Estimates, from a fitted model

ML-estimated bulk modulus B [GPa]:
TmSc2 | 52
ZrFe2O5 | 181
tetragonal NdErV2O8 (#141) | 124
monoclinic CaErH5 (#14) | 62
Ag2As4O11 | 115
NaBSe2 | 20.8
MnAlCe2 | 49.8
Cd0.12Zn0.88S | 74
PSb | 42.0
Ti3Ge2 | 137
trigonal YbMg2Si2 (#164) | 63
Zn0.96Cu0.04Mn2O4 | 184
LuIn0.8Zn0.2Au2 | 112
Na6Mn5Ge2C6O24 | 77
CrZnS4 | 52
Sr2BiTeAu4F17 | 40.6
CdCl | 23.1
Sm2Tm0.35Zr2O6.65 (Fd-3m) | 161
TeS | 17.0
TiNO | 195
Sc2InGe2Rh5 (P4/mbm) | 181
InCl3 | 13.4
Zn(ClO3)2 | 20.9
Gd2Zr5O13 | 160
Re3P7 | 212
LaPd2 | 108
Li3NbO6Sr2 | 92
Ge0.87Cr0.13Te | 39.2
Cs2LiMnPO6 | 44.1
SiIrSn5 | 83
Al0.14Fe0.86HO2 | 138
CeMn2Ga0.16Al1.84 | 79